Surrogate-model predictions

* 2H-WSe$_2$, $\mathrm{Cr_{i}}$–$\mathrm{Na_{i}}$ center: ML-estimated hybrid DFT (HSE06) (remark: shallow levels aren't counted) trap level E$_t$ − E$_v$ (2+/3+) 0.43 eV
* monoclinic ZrO$_2$, $\mathrm{Si_{O}}$–$\mathrm{Si_{Zr}}$ center: ML-predicted hybrid DFT (HSE06) (remark: shallow levels aren't counted) trap level E$_t$ − E$_v$ (2+/4+) 2.81 eV
* In1 P1, $\mathrm{K_{In}}$–$\mathrm{Sc_{In}}$ center: surrogate hybrid DFT (HSE06) (remark: shallow levels aren't counted) trap level E$_t$ − E$_v$ (2-/-) 0.6 eV
* Al1 As1, $\mathrm{P_{Al}}$–$\mathrm{Zn_{Al}}$ center: ML-estimated hybrid DFT (HSE06) (remark: shallow levels aren't counted) trap level E$_t$ − E$_v$ (0/+) 1.46 eV
* α-quartz SiO2 (space group P3221), Li on Si's site next to interstitial Li: ML-estimated hybrid DFT (HSE06) (remark: shallow levels aren't counted) trap level E$_t$ − E$_v$ (0/+) 1.13 eV
* monoclinic HfO$_2$ (space group P2$_1$/c), $\mathrm{W_{Hf}}$–$\mathrm{Na_{i}}$ center: surrogate hybrid DFT (HSE06) (remark: shallow levels aren't counted) trap level E$_t$ − E$_v$ (2-/0) 5.18 eV
* bixbyite Sc$_2$O$_3$, $\mathrm{V_{O}}$–$\mathrm{Sc_{i}}$ center: ML-predicted hybrid DFT (HSE06) (remark: shallow levels aren't counted) trap level E$_t$ − E$_v$ (2+/3+) 3.65 eV
* As1 Ga1, $\mathrm{F_{As}}$–$\mathrm{Si_{As}}$ center: ML-estimated hybrid DFT (HSE06) (remark: shallow levels aren't counted) trap level E$_t$ − E$_v$ (-/+) 0.96 eV
* cubic ZnS, $\mathrm{Hf_{Zn}}$–$\mathrm{Be_{i}}$ center: ML-hybrid DFT (HSE06) (remark: shallow levels aren't counted) trap level E$_t$ − E$_v$ (2+/4+) 1.39 eV
* C (space group Fd-3m), Cl on C's site next to interstitial C: ML-predicted hybrid DFT (HSE06) (remark: shallow levels aren't counted) trap level E$_t$ − E$_v$ (0/+) 3.32 eV
* rutile SnO$_2$, $\mathrm{Li_{Sn}}$–$\mathrm{Si_{Sn}}$ center: ML-predicted hybrid DFT (HSE06) (remark: shallow levels aren't counted) trap level E$_t$ − E$_v$ (2-/-) 1.53 eV
* O1 Zn1, $\mathrm{C_{O}}$–$\mathrm{Ga_{O}}$ center: ML-hybrid DFT (HSE06) (remark: shallow levels aren't counted) trap level E$_t$ − E$_v$ (-/0) 2.31 eV
* zinc-blende BAs, $\mathrm{F_{As}}$–$\mathrm{La_{B}}$ center: estimated hybrid DFT (HSE06) (remark: shallow levels aren't counted) trap level E$_t$ − E$_v$ (-/0) 1.36 eV
* 2H-WS$_2$ (space group P6$_3$/mmc), $\mathrm{V_{W}}$–$\mathrm{Co_{i}}$ center: estimated hybrid DFT (HSE06) (remark: shallow levels aren't counted) trap level E$_t$ − E$_v$ (-/0) 0.24 eV
* 4H-SiC (space group P6$_3$mc), $\mathrm{Mg_{Si}}$–$\mathrm{F_{i}}$ center: ML-hybrid DFT (HSE06) (remark: shallow levels aren't counted) trap level E$_t$ − E$_v$ (0/+) 0.52 eV
* θ-Al$_2$O$_3$, $\mathrm{W_{Al}}$–$\mathrm{H_{i}}$ center: ML-hybrid DFT (HSE06) (remark: shallow levels aren't counted) trap level E$_t$ − E$_v$ (0/+) 3.74 eV
* wurtzite AlN (space group P63mc), Ge on Al's site next to Sn on Al's site: surrogate hybrid DFT (HSE06) (remark: shallow levels aren't counted) trap level E$_t$ − E$_v$ (0/2+) 3.91 eV
* Mg1 O1, $\mathrm{As_{O}}$–$\mathrm{Ti_{Mg}}$ center: ML-predicted hybrid DFT (HSE06) (remark: shallow levels aren't counted) trap level E$_t$ − E$_v$ (-/0) 5.67 eV
* sinoite (Si$_2$N$_2$O), $\mathrm{O_{N}}$–$\mathrm{Co_{i}}$ center: ML-hybrid DFT (HSE06) (remark: shallow levels aren't counted) trap level E$_t$ − E$_v$ (2+/3+) 0.17 eV
* anatase TiO$_2$, $\mathrm{Co_{i}}$–$\mathrm{H_{i}}$ center: surrogate hybrid DFT (HSE06) (remark: shallow levels aren't counted) trap level E$_t$ − E$_v$ (3+/4+) 1.42 eV
* beta-Si3N4 (space group P63/m), S on N's site next to interstitial O: estimated hybrid DFT (HSE06) (remark: shallow levels aren't counted) trap level E$_t$ − E$_v$ (-/+) 1.75 eV
* cubic Y$_2$O$_3$, $\mathrm{F_{O}}$–$\mathrm{Mo_{Y}}$ center: ML-predicted hybrid DFT (HSE06) (remark: shallow levels aren't counted) trap level E$_t$ − E$_v$ (-/0) 4.96 eV
* Ga1 Sb1, $\mathrm{F_{Sb}}$–$\mathrm{N_{Sb}}$ center: surrogate hybrid DFT (HSE06) (remark: shallow levels aren't counted) trap level E$_t$ − E$_v$ (0/+) 0.27 eV
* bromellite (BeO), $\mathrm{Na_{Be}}$–$\mathrm{V_{O}}$ center: ML-hybrid DFT (HSE06) (remark: shallow levels aren't counted) trap level E$_t$ − E$_v$ (2-/-) 8.89 eV
* Hf1 O4 Zr1 (space group Pc), $\mathrm{Sc_{Zr}}$–$\mathrm{Ti_{Zr}}$ center, alloy in an ordered configuration: estimated hybrid DFT (HSE06) (remark: shallow levels aren't counted) trap level E$_t$ − E$_v$ (0/+) 0.61 eV
* zinc-blende SiGe (space group F$\bar{4}$3m), $\mathrm{F_{Ge}}$–$\mathrm{Na_{i}}$ center, alloy in an ordered configuration: ML-hybrid DFT (HSE06) (remark: shallow levels aren't counted) trap level E$_t$ − E$_v$ (2-/-) 1.07 eV
* hexagonal La$_2$O$_3$, $\mathrm{F_{O}}$–$\mathrm{Mg_{La}}$ center: ML-estimated hybrid DFT (HSE06) (remark: shallow levels aren't counted) trap level E$_t$ − E$_v$ (0/+) 0.64 eV
* Hf1 O4 Si1 (space group I4$_1$/amd), $\mathrm{Si_{O}}$–$\mathrm{Sn_{Hf}}$ center: ML-hybrid DFT (HSE06) (remark: shallow levels aren't counted) trap level E$_t$ − E$_v$ (2+/4+) 2.44 eV
* Cu2 O1 (space group Pn$\bar{3}$m), $\mathrm{Cu_{O}}$–$\mathrm{Ni_{i}}$ center: ML-predicted hybrid DFT (HSE06) (remark: shallow levels aren't counted) trap level E$_t$ − E$_v$ (+/2+) 0.42 eV
* wurtzite GaN (space group P63mc), Ge on Ga's site next to interstitial Ga: ML-estimated hybrid DFT (HSE06) (remark: shallow levels aren't counted) trap level E$_t$ − E$_v$ (0/2+) 2.9 eV
* O4 Si1 Zr1 (space group I4$_1$/amd), $\mathrm{Ba_{Si}}$–$\mathrm{La_{Zr}}$ center: ML-hybrid DFT (HSE06) (remark: shallow levels aren't counted) trap level E$_t$ − E$_v$ (0/+) 0.89 eV
* h-BN (space group P63/mmc), B on N's site next to In on B's site: ML-predicted hybrid DFT (HSE06) (remark: shallow levels aren't counted) trap level E$_t$ − E$_v$ (+/2+) 1.19 eV